Machine-learning estimates for known or invented materials

When SrSnO3/BaxSr1−xHfO3 (x = 0.5) on BaTiO3(001) is calculated with an ML model of a dielectric-dependent hybrid + SOC (remark: this method failed a lab check), the valence band step from Ba0.5Sr0.5HfO3 to SrSnO3 is -0.25 eV.